YbCa₃C₂ in P6₃/mmc, hexagonal / ML-DFT-r2SCAN / E_form: -0.04 eV atom⁻¹
Pd(001) on Mo2C(110) (ζ-Fe2N structure) / ML-r2SCAN+rVV10 (remark: this method failed a lab check) / reversible work per unit area to separate the interface into two free surfaces: 4.31 J m-2
a-Al-Hf-Ca-O (cation ratio Al:Hf:Ca = 70:15:15) / ML-r2SCAN with HSE06's shift (remark: a learned potential made the glass; this method failed a lab check) / estimated Tauc band gap: 5.87 eV
β-(In₀.₁₂₅Ga₀.₈₇₅)₂O₃/β-Al₁.₂₅In₀.₂₅Ga₀.₅O₃ on β-Al₁.₂₅In₀.₅Ga₀.₂₅O₃(010) / an ML model of a dielectric-dependent hybrid+SOC (remark: this method failed a lab check) / ΔEc (β-Al₁.₂₅In₀.₂₅Ga₀.₅O₃ relative to β-In₀.₂₅Ga₁.₇₅O₃): 0.97 eV
Zn₃ZrS₅ in Pmn2₁, orthorhombic / ML-r2SCAN+rVV10 / shear modulus: 27.6 GPa
S₄N₄ in I4̄2m, tetragonal / ML-DFT-r2SCAN / electronic contribution to the dielectric constant from r2SCAN: 3.41
a-Ta-Zr-Si-O (cation ratio Ta:Zr:Si = 41:33:26) / ML-r2SCAN with HSE06's shift (remark: a learned potential made the glass; this method failed a lab check) / estimated Tauc band gap: 4.99 eV
B₃Ru₄Rh₂ in Fdd2, orthorhombic / ML-DFT-r2SCAN / estimated VBM–CBM gap: 0.00 eV
Hf6B7N5 in P-62m / ML-DFT-PBEsol / shear modulus: 207 GPa
amorphous Co44Ta42Zr14 oxide / ML-r2SCAN+rVV10 (remark: a learned potential made the glass) / Young's modulus of elasticity: 100 GPa
MnZr₂O₅ in Cmcm, orthorhombic / ML-DFT-r2SCAN / average linear thermal expansion coefficient at 300 K: 5.1 ppm/°C
Mg₂Si(110) [Fm3̄m]/Ba₄Sb₂O(001) [I4/mmm] / ML-r2SCAN+rVV10 with HSE06 band edges / ΔEv (Mg₂Si relative to Ba₄Sb₂O): 0.45 eV